Values estimated by a neural network for real and hypothetical materials (not calculations):

When Se vacancy in Sr5DyPSe4S5 in Cm is calculated with ML-r²SCAN+rVV10 with HSE06 band edges (remark: further charges may be stable; 4f levels left out), the (+/0) charge transition level above the VBM is 0.91 eV.